Rough figures, taken from calculations and perturbed at random.

Approximate r2SCAN+rVV10 with HSE06 band edges hole barrier from the lower sheet into the upper for a bilayer with MoSi2N4 on top of MoSSe (remark: this method failed a lab check: barrier for holes): about 1.0 eV.
Going by approximate r2SCAN+rVV10 with HSE06 band edges, the hole barrier from the lower sheet into the upper for a bilayer with W0.75Mo0.25Se2 on top of PtSe2 (remark: this method failed a lab check: barrier for holes) should be -0.8 eV.
Approximate r2SCAN+rVV10 with HSE06 band edges puts the hole barrier from the lower sheet into the upper for WTeSe on Mo0.5W0.5Se2 (remark: this method failed a lab check: barrier for holes) at about -0.2 eV.
For a bilayer with LaOBr on top of BiITe (remark: this method failed a lab check: barrier for holes), we find the approximate r2SCAN+rVV10 with HSE06 band edges hole barrier from the lower sheet into the upper to be about 2.18 eV.
The hole barrier from the lower sheet into the upper that approximate r2SCAN+rVV10 with HSE06 band edges assigns to a bilayer with BiOBr on top of BiTeCl (remark: this method failed a lab check: barrier for holes) is 0.67 eV.
For the hole barrier from the lower sheet into the upper of a bilayer with PbFI on top of MoTe2 (remark: this method failed a lab check: barrier for holes), approximate r2SCAN+rVV10 with HSE06 band edges yields about 2.3 eV.
Result for a bilayer with MgBr2 on top of W0.75Mo0.25Se2 (remark: this method failed a lab check: barrier for holes), approximate r2SCAN+rVV10 with HSE06 band edges level, hole barrier from the lower sheet into the upper: 2.4 eV.
[approximate r2SCAN+rVV10 with HSE06 band edges] The hole barrier from the lower sheet into the upper for MoSTe on MoSSe (remark: this method failed a lab check: barrier for holes) is about -0.8 eV.
The approximate r2SCAN+rVV10 with HSE06 band edges data give the hole barrier from the lower sheet into the upper for a bilayer with PtS2 on top of W0.25Mo0.75Se2 (remark: this method failed a lab check: barrier for holes) as about 1.39 eV.
For a system consisting of GeSe on phosphorene (remark: this method failed a lab check: barrier for holes), the approximate r2SCAN+rVV10 with HSE06 band edges hole barrier from the lower sheet into the upper is about -0.4 eV.
With the approximate r2SCAN+rVV10 with HSE06 band edges functional, the hole barrier from the lower sheet into the upper for a bilayer with MoSeS on top of BiOBr (remark: this method failed a lab check: barrier for holes) works out to about -1.59 eV.
Result for Ca(OH)2 on WSe2 (remark: this method failed a lab check: barrier for holes), approximate r2SCAN+rVV10 with HSE06 band edges level, hole barrier from the lower sheet into the upper: about 1.62 eV.
Entry for a bilayer with WSi2N4 on top of W0.75Mo0.25S2 (remark: this method failed a lab check: barrier for holes): approximate r2SCAN+rVV10 with HSE06 band edges hole barrier from the lower sheet into the upper = about -0.65 eV.
Modelling a bilayer with HfSeS on top of WSe2 (remark: this method failed a lab check: barrier for holes) with approximate r2SCAN+rVV10 with HSE06 band edges, one finds that the hole barrier from the lower sheet into the upper is about 0.9 eV.
For a system consisting of PtS2 on MoTeSe (remark: this method failed a lab check: barrier for holes), the approximate r2SCAN+rVV10 with HSE06 band edges hole barrier from the lower sheet into the upper is about 1.23 eV.
Turning to a bilayer with W0.25Mo0.75S2 on top of ZrSSe (remark: this method failed a lab check: barrier for holes), the approximate r2SCAN+rVV10 with HSE06 band edges hole barrier from the lower sheet into the upper amounts to about -0.15 eV.
Method: approximate r2SCAN+rVV10 with HSE06 band edges; property: hole barrier from the lower sheet into the upper; structure: a bilayer with PtSeS on top of WS2 (remark: this method failed a lab check: barrier for holes); value: about 0.67 eV.
Here the hole barrier from the lower sheet into the upper for PtTeS on phosphorene (remark: unreliable, as it has next to no gap; this method failed a lab check: barrier for holes) is given by approximate r2SCAN+rVV10 with HSE06 band edges as about 1.1 eV.
